Neural-network predictions:

At the ML-r2SCAN meta-GGA level, the (132) face of orthorhombic ordered Sr0.75Ca0.25MgZn0.25Cd0.75P2 (No. 44) (from the bulk band edges) shows an ionization potential (IP) of 4.06 eV.
At the ML-r2SCAN meta-GGA level, the (100) face of monoclinic Br2 Cu1 O6 (No. 4) (from the bulk band edges) shows an ionization potential (IP) of 7.38 eV.
According to ML-r2SCAN meta-GGA, the (001) face of monoclinic Ag4 As10 Cs1 Sr4 Y1 (No. 11) (from the bulk band edges) has an ionization potential (IP) of 2.06 eV.
According to ML-r2SCAN meta-GGA, the (112) surface of SrSeO4 (Cmcm) (from the bulk band edges) has an ionization potential (IP) of 8.07 eV.
At the ML-r²SCAN+U level, the (101) face of tetragonal Co1 O6 Sr2 Y1 (No. 139) (from the bulk band edges) shows an ionization potential (IP) of 4.41 eV.
At the ML-r²SCAN+rVV10 level, the (11-1) surface of C2H8Cl2CuN4 (C2/c) (from the bulk band edges) shows an ionization potential (IP) of 6.27 eV.
According to ML-HSE06 hybrid DFT, the (010) face of orthorhombic ordered Zn0.5Mg0.5O (No. 33) (from the bulk band edges) has an ionization potential (IP) of 7.11 eV.
At the ML-HSE06 hybrid DFT level, the (10-17) surface of La2H4Se (R-3m) (from the bulk band edges) shows an ionization potential (IP) of 5.03 eV.
At the ML-HSE06 hybrid DFT level, the (10-10) face of hexagonal Cu1 Gd3 S7 Si1 (No. 173) (from the bulk band edges) shows an ionization potential (IP) of 6.23 eV.
According to ML-HSE06 hybrid DFT, the (001) face of orthorhombic Mg4 N1 P1 Se1 (No. 63) (from the bulk band edges) has an ionization potential (IP) of 4.61 eV.
At the ML-r2SCAN meta-GGA level, the (110) face of orthorhombic Ba1 Si1 Sr1 (No. 62) (from the bulk band edges) shows an ionization potential (IP) of 2.40 eV.
At the ML-r²SCAN+rVV10 level, the (100) surface of Ga2Sn2S5 (Pna21) (from the bulk band edges) shows an ionization potential (IP) of 5.69 eV.
According to ML-r2SCAN meta-GGA, the (2-1-11) face of trigonal Al1 Ge1 O3 (No. 162) (from the bulk band edges) has an ionization potential (IP) of 7.28 eV.
At the ML-r2SCAN meta-GGA level, the (02-21) face of rhombohedral Mg3 N3 Y1 (No. 148) (from the bulk band edges) shows an ionization potential (IP) of 3.63 eV.
According to ML-HSE06 hybrid DFT, the (101) face of orthorhombic Bi4 Ca1 Mg1 O8 (No. 31) (from the bulk band edges) has an ionization potential (IP) of 5.51 eV.
At the ML-r2SCAN meta-GGA level, the (010) face of orthorhombic B3 Be1 Li1 O6 (No. 33) (from the bulk band edges) shows an ionization potential (IP) of 8.21 eV.
According to ML-HSE06 hybrid DFT, the (0001) face of rhombohedral ZnGeO3 (zinc metagermanate) (No. 148) (from the bulk band edges) has an ionization potential (IP) of 7.51 eV.
According to ML-HSE06 hybrid DFT, the (112) face of tetragonal Ba8 F2 O1 P4 (No. 139) (from the bulk band edges) has an ionization potential (IP) of 2.19 eV.
At the ML-r2SCAN meta-GGA level, the (110) surface of La2NBr3 (Ibam) (from the bulk band edges) shows an ionization potential (IP) of 6.22 eV.
At the ML-HSE06 hybrid DFT level, the (101) surface of Ba7GeN6 (Pbcn) (from the bulk band edges) shows an ionization potential (IP) of 2.06 eV.
At the ML-r2SCAN meta-GGA level, the (201) face of monoclinic Bi2 Cl2 Mo1 O5 (No. 12) (from the bulk band edges) shows an ionization potential (IP) of 7.78 eV.
At the ML-r²SCAN+rVV10 level, the (100) face of orthorhombic C1 Fr1 N1 Se1 (No. 62) (from the bulk band edges) shows an ionization potential (IP) of 5.46 eV.
According to ML-HSE06 hybrid DFT, the (010) face of monoclinic Ca3 Ni1 O6 Ru1 (No. 15) (from the bulk band edges) has an ionization potential (IP) of 3.87 eV.
According to ML-r²SCAN+rVV10, the (10-10) face of hexagonal ordered GaTe0.25Se0.75 (No. 186) (from the bulk band edges) has an ionization potential (IP) of 5.00 eV.
According to ML-r²SCAN+rVV10, the (0001) face of rhombohedral B2 S4 Sr1 (No. 167) (from the bulk band edges) has an ionization potential (IP) of 6.96 eV.
According to ML-r2SCAN meta-GGA, the (0001) face of rhombohedral ordered Cs0.5Rb0.5Au (No. 166) (from the bulk band edges) has an ionization potential (IP) of 2.39 eV.
According to ML-r²SCAN+rVV10, the (170) face of orthorhombic Br3 Cs1 Cu2 (No. 63) (from the bulk band edges) has an ionization potential (IP) of 4.73 eV.
According to ML-HSE06 hybrid DFT, the (10-14) face of rhombohedral Ho1 K1 Se2 (No. 166) (from the bulk band edges) (remark: 4f levels left out) has an ionization potential (IP) of 5.18 eV.
According to ML-HSE06 hybrid DFT, the (101) face of tetragonal Ba4 Ge1 Se2 (No. 122) (from the bulk band edges) has an ionization potential (IP) of 2.71 eV.
At the ML-r2SCAN meta-GGA level, the (10-1) face of monoclinic ordered Cs0.5K1.5CdSn (No. 6) (from the bulk band edges) shows an ionization potential (IP) of 2.11 eV.
At the ML-r2SCAN meta-GGA level, the (001) face of orthorhombic ThO2 (thorium(IV) oxide) (No. 61) (from the bulk band edges) shows an ionization potential (IP) of 6.15 eV.
According to ML-r2SCAN meta-GGA, the (110) face of tetragonal ZnCN2 (zinc carbodiimide) (No. 122) (from the bulk band edges) has an ionization potential (IP) of 6.93 eV.